These calculated values have been blurred a little, so none is exact

approximate DFT-HSE06 gives a Ga–Ga defect pair (Ga$_{Si}$–Ga$_{Si}$) in c-Si a transition level above valence band (0/-1) of 0.49 eV.